Machine-learning estimates.

At the ML model of a learned potential level, glassy Si0.17As0.05Se0.18S0.6 shows a ρ of 2.25 g cm⁻³.
At the ML-r2SCAN+rVV10 with HSE06 band edges level, interstitial Na in Na2TiP2 (Ibam) (remark: further charges may be stable) shows an acceptor ionization energy (-/0) of 1.36 eV.
According to ML-r2SCAN with HSE06's shift, glassy silicon aluminum calcium oxynitride (Al/(Si+Al+Ca) = 0.4, Ca/(Si+Al+Ca) = 0.09, N/(N+O) = 0.2) (remark: a learned potential made the glass; this method failed a lab check) has an estimated Tauc optical gap of 5.65 eV.
At the ML-r2SCAN with HSE06 band edges level, the TaRu/Ge(110) interface (remark: this method failed a lab check) shows an electron injection barrier of 0.61 eV.
At the ML-HSE06 level, Se6TiZr (Pm, monoclinic) shows an electronic dielectric constant of 10.0.
According to ML-r2SCAN+rVV10 with HSE06 band edges, the PdBi2/single-layer BiOI junction (remark: this method failed a lab check) has an electron injection barrier of -0.48 eV.
At the ML-r2SCAN level, a largely disordered Sc3La electrode on HfO2 (remark: a learned potential made the glass) shows an unrelaxed W_sep of 4.22 J/m^2.
At the ML-r2SCAN+rVV10 level, I4Sn (P-43m, cubic) shows an effective mass of holes of 1.80 m_0.
At the ML-r2SCAN+rVV10 with HSE06 band edges level, P42/nmc Nb4O5(100) on Pnma PrScO3(100) (remark: this method failed a lab check; 4f levels left out) shows an electron injection barrier of 2.13 eV.
According to ML-r2SCAN, ClCrO3Rb (P2_1/c, monoclinic) (remark: without LO-TO splitting) has a maximum zone-center phonon frequency (no LO-TO splitting) of 1026 cm^-1.
At the ML model of an optimally tuned hybrid with spin-orbit coupling level, As2LaNa3 (P-3m1, trigonal) shows an estimated bandgap energy of 1.35 eV.
According to an ML model of the study of a defect (r2SCAN, against HSE06's band edges), an interstitial Cu atom (Cu(i)) in CdMgP4Si2 (I-4, tetragonal) (remark: further charges may be stable) has a defect formation energy E_f (EF at midgap, most favorable chemical potentials) of 1.06 eV.
At the ML-r2SCAN+rVV10 with HSE06 band edges level, the Pd(111)/single-layer MoS2 junction (remark: this method failed a lab check) shows an electron injection barrier of 0.93 eV.
According to ML-r2SCAN, Hf2N2Te (C2/c, monoclinic) has a K0 of 119 GPa.
At the ML model of the study of adsorption in HSE06 (starting from r2SCAN+rVV10's structures) level, the (20-1) surface plane of Ge2Mo5 (C2/m, monoclinic) shows a hydrogen adsorption energy calculated with the HSE06 hybrid functional of -0.89 eV.
At the ML-r2SCAN level, Ge2PdTi6 (P-62m, hexagonal) shows a plasma frequency of 2.62 eV.
According to an ML model of a dielectric-dependent hybrid with spin–orbit coupling, the junction between PbSnO3 and CaTiO3, pseudomorphic on SrSnO3(001) (remark: this method failed a lab check) has a hole barrier from PbSnO3 into CaTiO3 of 0.44 eV.
According to ML-HSE06, Nb4NiO12Zn (P-3m1, trigonal) has an electronic dielectric constant of 5.01.
At the ML-r2SCAN level, Sc2NCl2 (P-3m1) shows a G of 22.2 GPa.
According to ML-r2SCAN+rVV10, the (211) surface plane of Ag2MgS4Si (I-4, tetragonal) has a surface energy per unit area of 0.71 J/m^2.
At the ML-r2SCAN+rVV10 with HSE06 band edges level, monoclinic InTaO4(010) with a tetragonal Nb5Se4(110) overlayer (remark: this method failed a lab check) shows an electron injection barrier of 1.35 eV.
According to ML-r2SCAN, a largely disordered TlW electrode on HfSiO4 (remark: a learned potential made the glass) has an unrelaxed W_sep of 0.52 J/m^2.
At the ML-r2SCAN level, the Co_Mn–Mn_Co double antisite in CoMn (Pmma, orthorhombic) (charge: 0) shows a formation energy of a close antisite pair of 0.02 eV.
According to ML-r2SCAN, AtHYb (P4/nmm, tetragonal) has a CBM effective mass of 0.49 m_0.